amorphous Bi86W6B5Al3 oxynitride with 41% N by ML-r2SCAN meta-GGA (remark: a learned potential made the glass) -> static relative permittivity 27.2
amorphous Al38S38Y24 oxynitride with 32% N by ML-r2SCAN meta-GGA (remark: a learned potential made the glass) -> static relative permittivity 11.1
a-Si<sub>0.59</sub>Na<sub>0.31</sub>Mg<sub>0.1</sub>O<sub>1.435</sub> by ML-r2SCAN meta-GGA (remark: a learned potential made the glass) -> static relative permittivity 5.74
a-As<sub>43</sub>Ge<sub>14</sub>S<sub>5</sub>Si<sub>38</sub> by ML-r2SCAN meta-GGA (remark: a learned potential made the glass) -> static relative permittivity 14.7